The following values are all machine-learning estimates of the named functional's results, rather than calculations or measurements. Some random noise has been added.

Entry for the Ti(i)–Ba(B) complex in cubic BAs (F-43m): estimated HSE06 binding energy (positive if they attract) (between neutral defects) = 2.54 eV.
Going by estimated HSE06, the binding energy (positive if they attract) (between neutral defects) for the Li_i–V_La complex in rhombohedral LaAlO3 (R-3c) should be 6.2 eV.
Q: What is the estimated HSE06 binding energy (positive if they attract) (between neutral defects) for C on O's site next to Hf on Ge's site in alpha-quartz GeO2 (P3121)? A: about -0.3 eV.
Estimated HSE06 puts the binding energy (positive if they attract) (between neutral defects) for the B–Cr complex (B_Ge–Cr_i) in α-quartz GeO2 (P3121, trigonal) at 5.4 eV.
For the neutral binding energy (referenced to the two isolated neutral defects, positive if pairing is favoured) for a single Sb atom replacing Se next to F at a site normally held by Se in ML WSe₂, the estimated HSE06 value is 1.71 eV.
This section concerns N on the Mo sublattice and F occupying one Mo site side by side in ML MoTe₂, whose neutral-pair binding energy (positive when the pair is more stable than its separate neutral parts) in estimated HSE06 is 2.10 eV.
The entry for the complex formed by a Zr interstitial and a vacant Mo site in 2H-MoS2 records the estimated HSE06 E_bind for neutral pair from neutral constituents (> 0 is attractive) as about 5.9 eV.
We report the estimated HSE06 binding energy Eb (> 0 is attractive) for neutral pair from neutral constituents for the Cl_N-Mn_i complex in 2H-aluminum nitride as 0.48 eV.
Here the binding energy (positive if they attract) (between neutral defects) for substitutional antimony on the oxygen site complexed with an iron interstitial in wurtzite ZnO is given by estimated HSE06 as 1.9 eV.
Estimated HSE06 | the complex formed by interstitial Na and Br incorporated on the N sublattice (Na_i–Br_N) in boron nitride (BN) (No. 216) | binding energy (neutral defects, energy cost of separating the pair) | 0.87 eV
Modelling Ba on Si's site next to interstitial Sc in beta-Si3N4 (P63/m) with estimated HSE06, one finds that the E_b for neutral defects (positive means attraction) is about 5.0 eV.
For reference, the estimated HSE06 E_b (neutral defects, isolated defects minus complex) for an oxygen–silver defect pair (O(i)–Ag(B)) in h-BN (P63/mmc, no. 194) is about 1.87 eV.
